Surrogate-model predictions

Pm-3m TaIr3 (100)/Fd-3m LuRh2 (111) by ML-predicted r2SCAN+rVV10 → work of separation per unit area 5.3 J/m^2